compound  symmetry  case  theory  result
CsLuCdTe3  Cmcm  temp. 300 K  ML-r²SCAN+rVV10  isotopically pure κph 1.05 W/(m·K)
MgZn2Si2O7  C2/m  temp. 300 K  ML-r²SCAN  isotopically pure κph 6.3 W/(m·K)
C15H12ClN5O  P21  temperature: 300  ML-r²SCAN  average lattice thermal conductivity κL at 300 K without isotope scattering (Boltzmann transport equation, r2SCAN) 1.32 W/(m·K)
Ba3Ta2SnO12  P2/c  at 300 K  ML-r²SCAN  isotopically pure κph 1.76 W/(m·K)
Tl2Sn4S7  C2/c  -  ML-r²SCAN+rVV10  average lattice thermal conductivity κL at 300 K without isotope scattering (Boltzmann transport equation, r2SCAN) 0.57 W/(m·K)
CaGaO2Cl  C2/m  temp. 300 K  ML-r²SCAN  isotopically pure κph 5.1 W/(m·K)
Sc2SnTe  I-42d  temp. 300 K  ML-r²SCAN+rVV10  isotopically pure κph 7.9 W/(m·K)
FeF3 (iron(III) fluoride)  R-3c  temperature: 300  ML-r²SCAN  average lattice thermal conductivity κL at 300 K without isotope scattering (Boltzmann transport equation, r2SCAN) 7.4 W/(m·K)
Al3GaSb3As  Cmc21  temperature: 300  ML-r²SCAN+rVV10  average lattice thermal conductivity κL at 300 K without isotope scattering (Boltzmann transport equation, r2SCAN) 29.0 W/(m·K)
KInTe2  I4/mcm  temp. 300 K  ML-r²SCAN+rVV10  isotopically pure κph 1.65 W/(m·K)
Rb2PbIn2O6  C2/m  temperature: 300  ML-r²SCAN+rVV10  average lattice thermal conductivity κL at 300 K without isotope scattering (Boltzmann transport equation, r2SCAN) 4.9 W/(m·K)
K3VO4 (potassium orthovanadate)  I-42m  -  ML-r²SCAN  average lattice thermal conductivity κL at 300 K without isotope scattering (Boltzmann transport equation, r2SCAN) 1.40 W/(m·K)
TbTiO3Cl  C2/m  temp. 300 K  ML-r²SCAN  isotopically pure κph 3.4 W/(m·K)
Mg2HgGeS4  I-42m  -  ML-r²SCAN  average lattice thermal conductivity κL at 300 K without isotope scattering (Boltzmann transport equation, r2SCAN) 1.84 W/(m·K)
Sr3GaP3  Pnma  temperature: 300  ML-r²SCAN  average lattice thermal conductivity κL at 300 K without isotope scattering (Boltzmann transport equation, r2SCAN) 2.24 W/(m·K)
Gd3InO6  R-3  at 300 K  ML-r²SCAN  isotopically pure κph 10.6 W/(m·K)
RbVBP2O8(OH)  P21/c  at 300 K  ML-r²SCAN+U  isotopically pure κph 1.70 W/(m·K)
Ba2SIrO6  P-1  temp. 300 K  ML-r²SCAN  isotopically pure κph 1.73 W/(m·K)
AcScTeO6  P312  at 300 K  ML-r²SCAN+rVV10  isotopically pure κph 6.7 W/(m·K)
Sr2VO4F  C2  temp. 300 K  ML-r²SCAN  isotopically pure κph 1.47 W/(m·K)
ScSe2  P21/c  at 300 K  ML-r²SCAN  isotopically pure κph 2.42 W/(m·K)
TlScO2  P63/mmc  at 300 K  ML-r²SCAN  isotopically pure κph 7.9 W/(m·K)
PtCaCoO4  Imma  at 300 K  ML-r²SCAN+U  isotopically pure κph 9.4 W/(m·K)
MgCN2 (magnesium cyanamide)  I-42d  temperature: 300  ML-r²SCAN+rVV10  average lattice thermal conductivity κL at 300 K without isotope scattering (Boltzmann transport equation, r2SCAN) 11.8 W/(m·K)